Approximate values from a learned model for known or invented materials (not calculations).

1. V3Pd/zinc oxide (000-1) interface: ML-r2SCAN with HSE06 band edges (remark: this method failed a lab check) electron Schottky barrier 0.19 eV
2. ScRh/3C-SiC(001) interface: ML-r2SCAN with HSE06 band edges (remark: this method failed a lab check) electron Schottky barrier 0.45 eV
3. Cr3Ge on Ge(001): ML-r2SCAN with HSE06 band edges (remark: this method failed a lab check) electron Schottky barrier 0.62 eV
4. Sm on AlP(001): ML-r2SCAN with HSE06 band edges (remark: this method failed a lab check; 4f levels left out) electron Schottky barrier 0.20 eV
5. V2B3 on SiGe(001): ML-r2SCAN with HSE06 band edges (remark: this method failed a lab check) electron Schottky barrier 0.70 eV
6. CaMg2/3C-SiC(110) interface: ML-r2SCAN with HSE06 band edges (remark: this method failed a lab check) electron Schottky barrier 0.72 eV
7. Nb3Ga on InGaP2(110): ML-r2SCAN with HSE06 band edges (remark: this method failed a lab check) electron Schottky barrier 0.77 eV
8. HfRu/SiGe(001) interface: ML-r2SCAN with HSE06 band edges (remark: this method failed a lab check) electron Schottky barrier 0.55 eV
9. lanthanum monosilicide/gallium nitride (10-10) interface: ML-r2SCAN with HSE06 band edges (remark: this method failed a lab check) electron Schottky barrier 0.92 eV
10. HfRu/germanium(001) interface: ML-r2SCAN with HSE06 band edges (remark: this method failed a lab check) electron Schottky barrier 0.47 eV
11. PdSn3/aluminum nitride (0001) interface: ML-r2SCAN with HSE06 band edges (remark: this method failed a lab check) electron Schottky barrier 2.35 eV
12. NbGa3 on ZnO(000-1): ML-r2SCAN with HSE06 band edges (remark: this method failed a lab check) electron Schottky barrier -0.33 eV
13. Sc3CoC4/c-BN(110) interface: ML-r2SCAN with HSE06 band edges (remark: this method failed a lab check) electron Schottky barrier 2.82 eV
14. Rh2Sn/gallium phosphide (001) interface: ML-r2SCAN with HSE06 band edges (remark: this method failed a lab check) electron Schottky barrier 1.32 eV
15. ScRh/silicon(001) interface, with interfacial Sb: ML-r2SCAN with HSE06 band edges (remark: this method failed a lab check) electron Schottky barrier 0.22 eV
16. NbNi3 on 4H-SiC(0001): ML-r2SCAN with HSE06 band edges (remark: this method failed a lab check) electron Schottky barrier 1.52 eV